Machine-learning estimates for real and hypothetical materials (not calculations).

With ML-HSE06, we obtain for a-Te24Sb6Si7Se63 (remark: a learned potential made the glass) an estimated band gap excluding tail states of 1.72 eV. Calculations on a-Si12Se56Te32 with ML-HSE06 (remark: a learned potential made the glass) yield an estimated band gap excluding tail states of 1.77 eV.